RaSn(VO4)2 (space group C2/m) by ML-HSE06 => estimated VBM–CBM gap 4.9 eV